# Surrogate-model predictions for possibly hypothetical materials

Ba9Cu3MnPd6Ti (P1, no. 1) / ML-r2SCAN / estimated band gap 0.0 eV
BaCo2Sn2 (I4/mmm, no. 139), neutral point defect v(Ba), Ba-rich / ML-r2SCAN / E_form 3.4 eV
RbHoO2(0001) [R-3m]/ZnPtF6(01-12) [R-3] stack / ML-r2SCAN+rVV10 with HSE06 band edges (remark: 4f levels left out) / VBO (RbHoO2 − ZnPtF6) 2.9 eV
Al20In3Ti6 (Fm-3m, no. 225) / ML-r2SCAN / shear modulus μ 62 GPa
BiScO3/Ba0.5Ca0.5Sn0.75Ti0.25O3 interface on a (001) SrSnO3 substrate / an ML model of a dielectric-dependent hybrid + spin-orbit coupling (remark: this method failed a lab check) / VBO (BiScO3 − Ba0.5Ca0.5Sn0.75Ti0.25O3) 1.2 eV
Ga3Mg2Y3 (P6_3/mcm, no. 193), (11-22) surface / ML-r2SCAN / surface energy σ 1.1 J/m2
NO6TeY (Cmce, no. 64) / ML-r2SCAN+rVV10 / effective mass of electrons 6 m0
KSnF5 (C2/c) / ML-HSE06 / estimated band gap 7.2 eV